A fitted model's guesses for real and hypothetical materials (not simulated directly)

ML-r²SCAN run on orthorhombic Ge1 Ir2 Y1 (No. 69) finished: permittivity at 633 nm (ε2) = 22.6
ML-r²SCAN run on orthorhombic Ni1 Rh5 Ta6 (No. 71) finished: permittivity at 633 nm (ε2) = 27.8
ML-r²SCAN run on AlPtIn4 (Cmcm) finished: permittivity at 633 nm (ε2) = 34.3
ML-r²SCAN run on monoclinic Ag1 Au1 Co2 Rh1 (No. 12) finished: permittivity at 633 nm (ε2) = 22.3
ML-r²SCAN run on tetragonal Pt3 Sc2 Sn1 (No. 123) finished: permittivity at 633 nm (ε2) = 14.8
ML-r2SCAN+rVV10 run on rhombohedral Ca4 O3 (No. 166) finished: permittivity at 633 nm (ε2) = 1.9
ML-r²SCAN run on Ba2LaMg4Sc2Ga (P-4m2) finished: permittivity at 633 nm (ε2) = 14.5
ML-r²SCAN run on Cu2VFe (P42/mcm) finished: permittivity at 633 nm (ε2) = 28.1